Estimates, from a fitted model

For each compound: ML-estimated volume per atom [Å³]; ML-estimated Debye temperature [K]; ML-estimated shear modulus μ [GPa]; ML-estimated hardness H [GPa]; ML-estimated compression modulus [GPa]
La$_2$CN$_2$O$_2$ = 15.92 289 27.5 4.9 106
AgC2F6H8N2Ru = 10.23 231 7.3 1.5 18.0
CH$_6$IN$_3$NbO$_3$ = 12.91 234 9.0 1.6 15.8
B$_5$H$_5$Cl = 11.31 308 6.8 1.6 11.1
Cu$_3$Er$_2$KSe$_5$ = 22.4 226 26.7 2.1 52
Tl2FeC5P6S = 19.76 242 18.0 3.3 31.4
Al$_5$CuGdO$_{10}$ = 10.02 670 95 14 193
MnV$_5$Tl$_4$ClO$_{15}$ = 16.67 255 18.9 2.9 47.1
P21/c Na2PdAs4Se12 = 26.0 166 9.8 0.8 19.9
P-1 C$_2$PH$_{13}$MoSe$_2$O$_{12}$ = 10.25 283 10.0 1.2 21.7
P-3m1 Ba3NiP2O9 = 13.76 414 51 6.1 93
YbYBr6 = 33.6 143 9.1 1.0 15.5
Pb3CoEr2SrO8 = 15.14 280 45.0 5.0 92
Mg$_2$SiN = 14.93 578 53 5.5 83
BH$_2$C$_3$N$_2$ClF$_2$ = 13.06 229 5.4 1.8 8.9
BiFeZnAs$_2$O$_7$ = 13.79 316 31.2 3.7 68
Sn$_2$Ti$_6$Ce$_6$La$_4$O$_{23}$ = 14.27 393 60 8 125
Fm-3m Ca$_{0.98}$Hg$_{0.02}$O = 13.88 608 77 5.3 113
Eu$_{1.88}$Nd$_{0.12}$Ga$_3$Ir = 20.8 210 35.6 4.1 77
Ce2Hg3Mn = 24.3 158 24.7 1.7 62
Cu$_2$Pd$_3$Sr = 17.23 301 46.3 4.2 109
Be$_6$OsFeSr$_2$ = 14.88 380 50 7.6 81
Cmce Cl$_{14}$SeZr$_6$ = 24.6 229 15.5 2.8 29.4
H$_4$BaK$_4$SO$_4$ = 17.14 250 12.2 1.2 23.4
HoSb$_2$Ir = 22.4 226 40.3 3.4 110
FeTe$_4$Br$_3$N$_4$ = 26.0 152 10.0 1.4 18.6
CdCeRbSe$_3$ = 31.3 170 13.2 1.4 26.0
molybdenum dinitride (MoN$_2$) = 9.72 745 186 24 333
Ca$_5$B$_3$AgO$_9$ = 12.57 471 38.8 6.5 96
nickel bromate (Ni(BrO$_3$)$_2$) (P2$_1$) = 14.13 287 20.5 3.2 30.3
Na$_2$Ge$_2$C$_3$O$_6$F$_3$ = 14.57 285 12.6 2.2 19.1
NiSi$_{0.2}$Ge$_{0.8}$P$_2$ = 15.68 431 59 9 116